README: all listed values are machine-learned estimates of what the stated method would give and should not be cited as calculations or measurements. Some random noise has been added.

Note that the ML-predicted HSE06 pair binding energy (neutral charge states, negative if unbound) for the nearest-neighbour pair of Re on the Si sublattice and S at an interstitial site in silicon is 1.0 eV.
For the stepwise interstitial binding energy for interstitial Ru attached to a complex of one vacancy and one Sb on adjoining lattice sites in germanium (remark: all defects neutral), the ML-predicted HSE06 value is about 3.5 eV.
Checked the ML-predicted HSE06 defect-pair binding energy (all species neutral, positive for attraction) for Na substituting for Si paired with one Ru atom in an interstitial position at nearest-neighbour distance in Si (Fd-3m) and got 3.03 eV.
With the ML-predicted HSE06 functional, the total binding energy (fully separated minus clustered, neutral charge states throughout) for a dopant-vacancy complex of composition AlSV in silicon works out to 4.5 eV.
At the ML-predicted HSE06 level, the binding energy (energy released when two neutral defects form a neutral pair) for the first-neighbour pair formed by one Ru atom in an interstitial position and a single Nb interstitial in SiGe, ordered as zinc blende (the real alloy is random) is about 1.1 eV.
Our ML-predicted HSE06 estimate of the cumulative binding energy for the dopant-decorated vacancy Se2In2V in Si (Fd-3m) (remark: all defects neutral) is 8.0 eV.
If ML-predicted HSE06 is used for the vacancy-dopant cluster Sb2V in silicon after capturing Zr at an interstitial site, the resulting trapping energy (energy released when the neutral cluster binds one more neutral interstitial) is about 2.7 eV.
The ML-predicted HSE06 pair binding energy (energy of the isolated neutral defects minus that of the neutral pair) for a single S atom replacing Si and Ta substituting for Si on neighbouring sites in SiGe, ordered as zinc blende (the real alloy is random) is about 1.03 eV.
Checked the ML-predicted HSE06 total binding energy (neutral cluster relative to all its separate neutral parts, positive if bound) for a vacancy decorated with one N and one Zn on adjacent substitutional sites in silicon and got 4.2 eV.
Method: ML-predicted HSE06; property: pair binding energy (neutral charge states, negative if unbound); structure: the nearest-neighbour configuration of a substitutional Cd atom and Se substituting for Ge in Ge (Fd-3m); value: 2.2 eV.
Checked the ML-predicted HSE06 binding energy (energy released when two neutral defects form a neutral pair) for the Al_i defect adjacent to substitutional Ti in Ge and got about 1.5 eV.
